Rough figures, taken from calculations and perturbed at random.

For the Ti_Zr-O_i complex in baddeleyite (ZrO2), the metastable (-1/-2) level relative to the valence band maximum at the approximate HSE level of theory is 1.44 eV.
What does approximate r²SCAN give for the metastable (0/-1) level relative to the valence band maximum of the Ge_Y defect in cubic Y2O3? 1.73 eV.
Q: What is the approximate HSE metastable (0/-1) level relative to the valence band maximum for the N_O-N_O complex in rhombohedral perovskite LaAlO3? A: 2.61 eV.
The approximate r²SCAN result for the metastable (0/-1) level relative to the valence band maximum of the Sc_Ce defect in ceria (CeO2) (Fm-3m, no. 225) is about 0.53 eV.
Approximate HSE | Si on Ga's site next to interstitial O in beta-Ga2O3 (C2/m) | metastable (0/-1) level relative to the valence band maximum | about 2.52 eV
The approximate r²SCAN functional places the metastable (+3/+2) level relative to the valence band maximum for the C_N-Fe_Ga complex in GaN (remark: C_N–Fe_Ga(+3) has rearranged away from the named sites) at -0.9 eV.
Approximate r²SCAN predicts the metastable (-1/-2) level relative to the valence band maximum for the Ca_Al-Ge_Al complex in corundum (Al2O3) to be 4.47 eV.
Using approximate PBE0, we find that the metastable (0/-1) level relative to the valence band maximum for the V_La-H_i complex in rhombohedral perovskite LaAlO3 (remark: the host may rearrange around v_La–H_i(0)) is about 0.69 eV.
Checked the approximate HSE metastable (+3/+2) level relative to the valence band maximum for the N_O defect in C-type Y2O3 and got 1.01 eV.
